# Neural-network predictions for materials that may not exist

Ru<sub>3</sub>Ti<sub>3</sub>AsP<sub>2</sub> (Pnma) by ML-r2SCAN+rVV10 → intraband plasma frequency 2.27 eV
Ga<sub>4</sub>Cu<sub>4</sub>Zr<sub>3</sub> (C2/m) by ML-DFT-r2SCAN → intraband plasma frequency 3.36 eV
W<sub>7</sub>Ti<sub>2</sub>N<sub>10</sub> (I4/mmm) by ML-DFT-r2SCAN → intraband plasma frequency 3.98 eV
Zr<sub>4</sub>Si<sub>3</sub>Ge (R3m) by an ML model of the bands' velocities (r2SCAN, with PBEsol's spin-orbit correction) → ħω_p (r²SCAN) 2.45 eV
Zn<sub>2</sub>CuCa<sub>8</sub> (Cm) by ML-DFT-r2SCAN → intraband plasma frequency 2.41 eV
W<sub>2</sub>Ta (P6<sub>3</sub>/mmc) by ML-DFT-r2SCAN → intraband plasma frequency 4.64 eV
PtSn<sub>15</sub>Cr<sub>6</sub>Zn (I4/mmm) by ML-DFT-r2SCAN → intraband plasma frequency 2.57 eV
Rh<sub>2</sub>Pd<sub>10</sub>Ag<sub>7</sub>Al (Immm) by ML-DFT-r2SCAN → intraband plasma frequency 4.06 eV
AlZnMg<sub>6</sub>Ba<sub>2</sub> (R-3m) by ML-DFT-r2SCAN → intraband plasma frequency 2.53 eV
Ag2BrClF (C2/m) by ML-r2SCAN+rVV10 → intraband plasma frequency 2.21 eV
SnGa<sub>3</sub>V<sub>12</sub> (Pmmm) by ML-DFT-r2SCAN → intraband plasma frequency 1.86 eV
Cu<sub>2</sub>Pd<sub>6</sub>Hf (C2/m) by ML-DFT-r2SCAN → intraband plasma frequency 3.92 eV
Hf<sub>7</sub>Y (P1) by ML-DFT-r2SCAN → intraband plasma frequency 2.52 eV
Hg<sub>3</sub>Au<sub>2</sub>Ir (C2/c) by ML-DFT-r2SCAN → intraband plasma frequency 4.42 eV
Zn5GaSn2 (Pbam) by ML-DFT-r2SCAN → intraband plasma frequency 8.68 eV
CaAgGe (Pnma) by ML-DFT-r2SCAN → intraband plasma frequency 3.60 eV
Au<sub>3</sub>PdSr<sub>2</sub> (Pmm2) by ML-DFT-r2SCAN → intraband plasma frequency 4.60 eV
Ta<sub>3</sub>Rh<sub>2</sub> (C2/m) by ML-DFT-r2SCAN → intraband plasma frequency 4.09 eV
La2ScAl3 (R-3m) by ML-DFT-r2SCAN → intraband plasma frequency 3.23 eV
Hf<sub>4</sub>Si<sub>3</sub>AsTe<sub>4</sub> (Pmm2) by ML-DFT-r2SCAN → intraband plasma frequency 3.46 eV
Ga<sub>2</sub>PtPd<sub>6</sub> (Fmmm) by ML-DFT-r2SCAN → intraband plasma frequency 5.44 eV
Pd<sub>9</sub>Ni<sub>2</sub>CuMg<sub>6</sub> (Cmmm) by ML-DFT-r2SCAN → intraband plasma frequency 4.23 eV
CaRh3P4 (P-6) by ML-DFT-r2SCAN → intraband plasma frequency 2.39 eV
Lu8In6CoSn5 (P-3m1) by ML-DFT-r2SCAN → intraband plasma frequency 2.93 eV